Neural-network predictions for real and hypothetical materials

With ML-HSE06 + spin-orbit coupling, we obtain for the interface of Hg0.6875Zn0.3125S0.1875Se0.8125 with Hg0.5625Mg0.4375Te, strained to Zn0.5Cd0.5Te (110) (remark: this method failed a lab check) a conduction band offset (Hg0.5625Mg0.4375Te relative to Hg0.6875Zn0.3125S0.1875Se0.8125) of 1.23 eV.

Calculations on zirconium phosphite (C2/m) with ML-HSE06 yield a predicted energy gap of 6.15 eV.

With ML-r²SCAN+rVV10 with HSE06 band edges, we obtain for 1L MoSi2N4 contacted by TaC(100) (remark: this method failed a lab check) an n-SBH of 0.01 eV.

With ML-r²SCAN+U, we obtain for MgSrP2O7 (P21) a hole mass of 9.4 m_e.

With ML-DD-RSH-CAM, we obtain for W on Nb's site in Li4Ta3NbO12 (R3) (remark: further charges may be stable) a (0/-) CTL above the VBM of 5.03 eV.

With ML-r²SCAN+U, we obtain for YTiS3 (Pnma) a me* of 1.63 m_e.

Calculations on Ta2Nb3Au (P4/mmm) with ML-r2SCAN yield a predicted energy gap of 0.00 eV.

Calculations on the (100) surface plane of Ag2SiTe2S (Cmc21) with ML-r²SCAN+rVV10 yield a VBM depth below vacuum of 5.19 eV.

Calculations on In on Cd's site in Cd8Te7Se (F-43m) with ML-r²SCAN+rVV10 with HSE06 band edges (remark: further charges may be stable) yield a (+/0) CTL above the VBM of 1.40 eV.

Calculations on 1L MoTe2 contacted by Pd(100) with ML-r²SCAN+rVV10 yield an unrelaxed work of separation W_sep of 1.71 J m⁻².

Calculations on Ba6AlCr3Ga2Te15 (Pmn21) with ML-r²SCAN+rVV10 yield a hole mass of 1.22 m_e.

With ML-r2SCAN, we obtain for YAu4Cd3 (Im-3m) a formation enthalpy of -0.44 eV/atom.

With ML-r2SCAN, we obtain for Al-In-Hf-O glass (cation ratio Al:In:Hf = 63:24:13) (remark: a learned potential made the glass) a low-frequency dielectric constant of 11.7.

With ML-r²SCAN+rVV10 with HSE06 band edges, we obtain for 1L TiS3 contacted by Ti2CCl2 (remark: this method failed a lab check) an n-SBH of 0.33 eV.

With ML-r2SCAN, we obtain for RbAgCrO4 (I-42d) a predicted energy gap of 1.98 eV.

With ML-r2SCAN, we obtain for tantala (I4/mmm) a hole mass of 2.26 m_e.

With ML-r²SCANh, we obtain for Ca2MgMoO6 (C2/c) an εs of 22.6.

With ML-r²SCAN+rVV10 with HSE06 band edges, we obtain for a substitutional magnesium impurity at the rubidium site (Mg_Rb) in RbTlCl2 (P4/mmm) (remark: further charges may be stable) a (0/-) CTL above the VBM of 2.95 eV.

With ML-r²SCAN+rVV10, we obtain for Cu3CdSbS5 (Pmn21) a shear modulus of 24.0 GPa.

With ML-r2SCAN, we obtain for a crystalline NbZr/a-HfSiO4 gate stack, with 4.5 O/nm² at the interface (remark: a learned potential made the glass; this method failed a lab check) an effective workfunction Φ_eff of 3.98 eV.

Calculations on Ca3UN4 (Cmmm) with ML-r2SCAN yield a formation enthalpy of -1.49 eV/atom.

Calculations on Cs2U2W2O13 (P-1) with ML-HSE06 yield an ε_inf of 3.39.

Calculations on the RuAl(110)–WO2(111) interface with ML-r²SCAN+rVV10 (remark: this method failed a lab check) yield an ideal work of separation of 2.19 J m⁻².

With ML-r2SCAN, we obtain for amorphous Al0.54Mg0.31Si0.15O1.42 (remark: a learned potential made the glass) a predicted bandgap with tail states of 3.98 eV.

With ML-r2SCAN, we obtain for KNaSi2O5 (P21/c) an εs of 5.91.

Calculations on a vacant oxygen site (Va_O) in cesium tetratitanate (C2/m) with ML-HSE06 (remark: further charges may be stable) yield a (0/-) CTL above the VBM of 4.40 eV.

Calculations on Cmcm Pd3Te2(110) on R3c LiTaO3(11-20) with ML-r²SCAN+rVV10 with HSE06 band edges (remark: this method failed a lab check) yield an n-SBH of 1.67 eV.

Calculations on a Ca3Ti/a-Al2O3 gate stack with ML-r2SCAN (remark: a learned potential made the glass) yield an unrelaxed work of separation of 3.02 J m⁻².

With ML-r2SCAN, we obtain for the (010) surface plane of copper germanium selenide (Imm2) a work function Φ of 4.75 eV.

With an ML model of a learned potential, we obtain for amorphous Al0.51Si0.38La0.11O1.69 a specific mass of 3.06 g/cm³.

With ML-r²SCAN+rVV10, we obtain for C12H8MnN4S2 (C2/c) a shear modulus of 6.2 GPa.

Calculations on amorphous titanium zirconium oxynitride (Ti0.91Zr0.09O0.8N0.8) with ML-r²SCAN+rVV10 (remark: a learned potential made the glass) yield a Young's modulus of 161 GPa.